At the ML-r2SCAN meta-GGA level, a solid solution of beryllium in tantalum at a temperature of 700 K shows a free energy change per solute atom on segregation from the bulk to grain boundaries of -1.8 eV.
According to ML-r2SCAN meta-GGA, the Mg impurity in HCP Co at T = 700 K has a free energy change per solute atom on segregation from the bulk to grain boundaries of -0.5 eV.
At the ML-r2SCAN meta-GGA level, Si in Ni at 550 K shows a free energy change per solute atom on segregation from the bulk to grain boundaries of -0.4 eV.
At the ML-r2SCAN meta-GGA level, a solid solution of beryllium in platinum at a temperature of 550 K shows a free energy change per solute atom on segregation from the bulk to grain boundaries of -0.4 eV.
According to ML-r2SCAN meta-GGA, Mo in Pd at 400 K has a free energy change per solute atom on segregation from the bulk to grain boundaries of -0.2 eV.
At the ML-r2SCAN meta-GGA level, a solid solution of iridium in titanium at a temperature of 800 K shows a free energy change per solute atom on segregation from the bulk to grain boundaries of -0.5 eV.
According to ML-r2SCAN meta-GGA, a solid solution of chromium in silver at a temperature of 900 K has a free energy change per solute atom on segregation from the bulk to grain boundaries of 0.0 eV.
According to ML-r2SCAN meta-GGA, Pd in Al at 550 K has a free energy change per solute atom on segregation from the bulk to grain boundaries of -0.4 eV.
According to ML-r2SCAN meta-GGA, a solid solution of antimony in tungsten at a temperature of 650 K has a free energy change per solute atom on segregation from the bulk to grain boundaries of -1.8 eV.
At the ML-r2SCAN meta-GGA level, Os in Pt at 650 K shows a free energy change per solute atom on segregation from the bulk to grain boundaries of 0.0 eV.
At the ML-r2SCAN meta-GGA level, a solid solution of platinum in aluminum at a temperature of 400 K shows a free energy change per solute atom on segregation from the bulk to grain boundaries of -0.6 eV.
At the ML-r2SCAN meta-GGA level, a solid solution of boron in aluminum at a temperature of 650 K shows a free energy change per solute atom on segregation from the bulk to grain boundaries of -0.8 eV.
At the ML-r2SCAN meta-GGA level, a solid solution of rhodium in copper at a temperature of 500 K shows a free energy change per solute atom on segregation from the bulk to grain boundaries of -0.1 eV.
At the ML-r2SCAN meta-GGA level, the Y impurity in HCP Co at T = 600 K shows a free energy change per solute atom on segregation from the bulk to grain boundaries of -1.4 eV.
According to ML-r2SCAN meta-GGA, a solid solution of palladium in molybdenum at a temperature of 500 K has a free energy change per solute atom on segregation from the bulk to grain boundaries of -1.2 eV.
According to ML-r2SCAN meta-GGA, H in hcp Co at 900 K has a free energy change per solute atom on segregation from the bulk to grain boundaries of -0.2 eV.